Rough figures, taken from calculations and perturbed at random

1. GaSb in F-43m, Ti migration by the interstitial mechanism, zinc-blende, charge +1, unpaired electrons: 3: approximate r2SCAN (remark: The search reached its limit of time before it had tried every likely hop, so a lower path is likelier than usual) migration barrier for 3D diffusion 1.19 eV
2. magnesium oxide (MgO), V_Mg–N_O pair: approximate HSE06 (remark: N_O–v_Mg can rearrange into a lower defect) charge-state transition level (-1/-2) referenced to the VBM 2.55 eV
3. zircon-type ZrSiO4 in #141, oxygen-vacancy-assisted migration of oxygen-site nitrogen, 1- charge state: approximate r2SCAN (remark: At the highest saddle the closed shell isn't the lowest electronic state) migration barrier for 3D diffusion 3.99 eV
4. gallium nitride (GaN), Zn_Ga–S_N pair: approximate HSE06 E_b (positive = bound) for S_N^{+1} + Zn_Ga^{-1} → (S_N–Zn_Ga)^{0} 1.01 eV
5. diamond (carbon), H_i center: approximate HSE06 charge-state transition level (+1/0) under the CBM 3.64 eV
6. θ-alumina in #12, V_Al–Ga_Al pair: approximate HSE06 charge-state transition level (-1/-2) under the CBM 5.58 eV
7. rhombohedral perovskite lanthanum aluminate, V_O–V_La pair: approximate HSE06 E_b (positive = bound) for V_La^{-3} + V_O^{+2} → (V_La–V_O)^{-1} 0.84 eV
8. monoclinic HfO2 in P21/c, C on O's site next to C on O's site: approximate HSE06 (remark: a level of C_O–C_O may be missing) charge-state transition level (+1/0) under the CBM 1.57 eV
9. beta-gallium oxide in #12, V_O–V_Ga pair: approximate HSE06 (remark: a lower state of v_Ga–v_O(+2) may be missing; v_Ga–v_O can rearrange into a lower defect) charge-state transition level (+2/0) referenced to the VBM 0.85 eV
10. zinc oxide (ZnO), interstitial chromium (Cr_i) diffusion, 3+ charge state, unpaired electrons: 3: approximate HSE06 (0 0 1) in-plane migration barrier 1.18 eV
11. ordered ferroelectric HZO in #7, interstitial calcium (Ca_i) diffusion, 2+ charge state: approximate r2SCAN (remark: r2SCAN's barrier changed by +0.34 eV from the smaller supercell to the larger, so it may not be converged in the cell's size) migration energy barrier along the [1 0 0] direction 1.98 eV
12. gallium phosphide (GaP), H_i–Mg_Ga pair: approximate HSE06 E_b (positive = bound) for Mg_Ga^{-1} + H_i^{-1} → (Mg_Ga–H_i)^{-2} 0.12 eV
13. Ag in Fm-3m, Ru migration by the vacancy mechanism, fcc, on Ag's site, paired with a vacancy of Ag: approximate r2SCAN migration barrier for 3D diffusion 0.91 eV
14. aluminum nitride (AlN), interstitial sodium (Na_i) diffusion, 1+ charge state: approximate r2SCAN (remark: r2SCAN's barrier changed by +0.40 eV from the smaller supercell to the larger, so it may not be converged in the cell's size) (0 0 1) in-plane migration barrier 1.39 eV
15. cuprite (cuprous oxide), Mg_Cu–Cl_O pair: approximate HSE06 (remark: Cl_O–Mg_Cu can rearrange into a lower defect; the host may rearrange around Cl_O(-1); the host may rearrange around Mg_Cu(-1)) E_b (positive = bound) for n-type limit, E_F = E_c 0.86 eV
16. monoclinic zirconia, Ga_Zr–F_O pair: approximate HSE06 (remark: the host may rearrange around F_O–Ga_Zr(+2)) charge-state transition level (+2/+1) under the CBM 4.82 eV